Within ML-r2SCAN+rVV10, amorphous Zr40N31Hf29 oxide (remark: a learned potential made the glass) is found to have a ΔEf of -3.13 eV per atom.

Within ML-r2SCAN+rVV10, two-layer ThSe3 (remark: this method failed a lab check) is found to have a work of adhesion (Wad) of 0.277 J m-2.

Within ML-r2SCAN+rVV10, MgSnSb2 in P-42c is found to have a formation energy per atom of -0.16 eV per atom.

Within ML-r2SCAN+rVV10, GdY31O16Se32 in P4mm is found to have a formation energy per atom of -2.82 eV per atom.

Pr3Bi9Mo2Se22 in P63/mmc was studied in ML-r2SCAN and r2SCAN+rVV10, where its ε(0) equals 33.5.

P4PdCl4F5 in P-1 was studied in ML-r2SCAN+rVV10, where its electron effective mass m* equals 8.5 m_e.

Within ML-r2SCAN+rVV10, amorphous In43Co42Al9Zn6 oxide (remark: a learned potential made the glass) is found to have a tensile modulus of 107 GPa.

H_i in InGa3N4 in Cm (growth conditions giving the lowest defect formation energy) was studied in ML-r2SCAN with HSE06 band edges (remark: further charges may be stable), where its defect formation energy at mid-gap equals 0.99 eV.

Within ML-r2SCAN+U and HSE06, FeTaO4 in Cmmm is found to have a high-frequency dielectric constant of 5.31.

non-crystalline Fe63Co10B22C5 (at.%) was studied in ML-r2SCAN (remark: a learned potential made the glass), where its ρ equals 7.34 g/cc.

Zr2TiN4 in Cmc21 was studied in ML-r2SCAN, where its estimated E_gap equals 0.05 eV.

SrAs2Pb3S7 in P-1 was studied in ML-r2SCAN, where its electronic contribution to the dielectric constant from r2SCAN equals 7.60.

The (110) face of Ga2CS in I-42d (from the bulk band edges) was studied in ML-r2SCAN, where its ionization potential equals 5.68 eV.

YGaSe3 in R3m was studied in ML-r2SCAN+rVV10, where its elastic shear modulus equals 20.2 GPa.

Pm-3m TmTl(100) on F-43m AlP(100) was studied in ML-r2SCAN+rVV10 (remark: this method failed a lab check), where its ideal work of separation (W_sep) equals 3.01 J m-2.

Within ML-r2SCAN, K2LiGaP2 in Cmce is found to have an estimated E_gap of 1.86 eV.

monolayer InSe on Rh(110) was studied in ML-r2SCAN+rVV10 with HSE06 band edges (remark: this method failed a lab check), where its n-SBH equals 0.70 eV.

Within ML-r2SCAN, the (211) face of LaZr2ScO7 in Fd-3m is found to have a surface energy γ of 1.44 J m-2.

Within ML-r2SCAN, the (010) face of Ba11La14Ga2O35 in P-1 is found to have a surface energy γ of 0.80 J m-2.

Within ML-r2SCAN, SrMgIrZn in Pmmm is found to have a formation energy per atom of -0.25 eV per atom.

ScNbFeAl3 in P-3m1 was studied in ML-PBEsol, where its elastic shear modulus equals 87 GPa.

Within an ML model of a dielectric-dependent hybrid+SOC, the BaxPb1−xZrO3 (x = 0.5)/SrZrxSn1−xO3 (x = 0.5) interface on a (001) AgNbO3 substrate (remark: this method failed a lab check) is found to have a conduction-band edge of SrZr0.5Sn0.5O3 above that of Ba0.5Pb0.5ZrO3 of 1.63 eV.

Within ML-r2SCAN, Be2HgGe3P6 in P21 is found to have an isotopically pure average lattice thermal conductivity at 300 K (r2SCAN, BTE) of 11.4 W/m-K.

amorphous SiO2/HfO2 with an oxide layer of 50% W and 50% Ce, at 3.6×10¹⁴ cations/cm² was studied in ML-r2SCAN (remark: a learned potential made the glass; this method failed a lab check; the HfO2 is largely crystalline), where its change in threshold voltage equals -0.463 V.